Surrogate-model predictions

Calculations on Fe on Hf's site next to interstitial Ni in monoclinic HfO2 (space group P21/c) with ML-predicted HSE06 yield an Eb (Fe_Hf′′ + Ni_i^× ⇌ (Fe_Hf–Ni_i)′′, energy released on pairing) of 0.9 eV. With estimated HSE06, we obtain for a Be–Cr defect pair (Be_C–Cr_i) in C (space group Fd-3m) an Eb (Be_C′′ + Cr_i^• ⇌ (Be_C–Cr_i)′, energy released on pairing) of 3.57 eV. With estimated HSE06, we obtain for a Se–Zr defect pair (Se_O–Zr_Al) in sapphire (Al2O3) an Eb (p-type limit, EF = Ev, energy released on pairing) of -0.87 eV. With ML-predicted HSE06, we obtain for a Sb–Si defect pair (Sb_Hf–Si_Hf) in hafnon (HfSiO4) an Eb (Sb_Hf^• + Si_Hf^× ⇌ (Sb_Hf–Si_Hf)^•, energy released on pairing) of 0.15 eV. Calculations on a C–Se defect pair (C_Zr–Se_O) in ZrHfO4 (space group Pc) (compositionally ordered alloy) with ML-predicted HSE06 yield an Eb (C_Zr^× + Se_O^•• ⇌ (C_Zr–Se_O)^••, energy released on pairing) of 2.76 eV. With ML-estimated HSE06, we obtain for a Cu–Fe defect pair (Cu_Ga–Fe_Ga) in monoclinic Ga2O3 an Eb (Cu_Ga′ + Fe_Ga^× ⇌ (Cu_Ga–Fe_Ga)′, energy released on pairing) of 0.21 eV. Calculations on an Al–Cl defect pair (Al_C–Cl_Si) in 4H-SiC with ML-predicted HSE06 yield an Eb (Al_C′ + Cl_Si^• ⇌ (Al_C–Cl_Si)^×, energy released on pairing) of 2.43 eV. Calculations on a Li–Ni defect pair (Li_Zn–Ni_i) in zincite (ZnO) with ML-HSE06 yield an Eb (Li_Zn′ + Ni_i^•• ⇌ (Li_Zn–Ni_i)^•, energy released on pairing) of 1.82 eV. Calculations on an Al–Be defect pair (Al_Ti–Be_i) in rutile (TiO2) with ML-predicted HSE06 yield an Eb (Al_Ti′ + Be_i^• ⇌ (Al_Ti–Be_i)^×, energy released on pairing) of 0.24 eV. With ML-predicted HSE06, we obtain for a Mo–H defect pair (Mo_Al–H_i) in wurtzite AlN an Eb (Mo_Al^• + H_i^• ⇌ (Mo_Al–H_i)^••, energy released on pairing) of -0.09 eV. Calculations on a Zn–F defect pair (Zn_La–F_i) in rhombohedral perovskite AlLaO3 with estimated HSE06 yield an Eb (p-type limit, EF = Ev, energy released on pairing) of 0.85 eV. Calculations on La on Al's site next to interstitial Co in zinc-blende AlAs (space group F-43m) with ML-predicted HSE06 yield an Eb (La_Al^× + Co_i^× ⇌ (La_Al–Co_i)^×, energy released on pairing) of 0.18 eV. Calculations on a Ge–Zn defect pair (Ge_Ga–Zn_Ga) in hexagonal GaN with ML-predicted HSE06 yield an Eb (Ge_Ga^• + Zn_Ga′ ⇌ (Ge_Ga–Zn_Ga)^×, energy released on pairing) of 0.52 eV. Calculations on a Hf–H defect pair (Hf_Zn–H_i) in ZnGaInO4 (space group P2/m) (compositionally ordered alloy) with ML-predicted HSE06 yield an Eb (neutral defects, energy released on pairing) of -0.37 eV. With ML-estimated HSE06, we obtain for a C–Ge defect pair (C_Ge–Ge_i) in diamond-cubic Ge an Eb (C_Ge^× + Ge_i^× ⇌ (C_Ge–Ge_i)^×, energy released on pairing) of 1.18 eV. Calculations on a Fe–Mg defect pair (Fe_B–Mg_B) in cubic BN with estimated HSE06 yield an Eb (p-type limit, EF = Ev, energy released on pairing) of 1.3 eV. Calculations on an Au–Ni defect pair (Au_Si–Ni_i) in diamond cubic Si (space group Fd-3m) with ML-estimated HSE06 yield an Eb (EF = Ev + Eg/2, energy released on pairing) of 0.64 eV. Calculations on a Sn–Y defect pair (Sn_Ga–Y_Ga) in zinc blende GaAs with ML-estimated HSE06 yield an Eb (neutral defects, energy released on pairing) of -0.01 eV. With surrogate HSE06, we obtain for B on Si's site next to C on N's site in β-Si3N4 (space group P63/m) an Eb (B_Si′ + C_N^• ⇌ (B_Si–C_N)^×, energy released on pairing) of 1.58 eV. Calculations on Re on Si's site next to Zn on Si's site in α-quartz SiO2 (space group P3221) with ML-estimated HSE06 yield an Eb (EF = Ev + Eg/2, energy released on pairing) of 2.29 eV. Calculations on a Li–Fe defect pair (Li_Ga–Fe_i) in zinc blende GaP (space group F-43m) with ML-HSE06 yield an Eb (Li_Ga′′ + Fe_i^× ⇌ (Li_Ga–Fe_i)′′, energy released on pairing) of 0.38 eV. Calculations on a B–Be defect pair (B_In–Be_In) in zinc blende InP (space group F-43m) with ML-predicted HSE06 yield an Eb (neutral defects, energy released on pairing) of -0.16 eV. Calculations on a Na–Zr defect pair (Na_In–Zr_In) in cubic In2O3 with surrogate HSE06 yield an Eb (Na_In′ + Zr_In^• ⇌ (Na_In–Zr_In)^×, energy released on pairing) of 0.7 eV. Calculations on a La–Mn defect pair (La_In–Mn_i) in CuAu-I ordered GaInAs2 (compositionally ordered alloy) with ML-estimated HSE06 yield an Eb (EF = Ev + Eg/2, energy released on pairing) of 0.23 eV. Calculations on a Ca–Cl defect pair (Ca_Zr–Cl_i) in m-ZrO2 with estimated HSE06 yield an Eb (neutral defects, energy released on pairing) of 2.06 eV. Calculations on an As–Zn defect pair (As_O–Zn_La) in hexagonal La2O3 with ML-estimated HSE06 yield an Eb (As_O^× + Zn_La′ ⇌ (As_O–Zn_La)′, energy released on pairing) of 1.28 eV.